{"compound": "amorphous Si77Al12Mg6Ba5 oxynitride with 47% N", "method": "ML-r2SCAN", "remark": "a learned potential made the glass", "dielectric constant κ (static)": 8}
{"compound": "triclinic K2Cu2Cl7", "space_group": "P1", "method": "ML-r2SCAN+rVV10", "shear modulus G [GPa]": 7}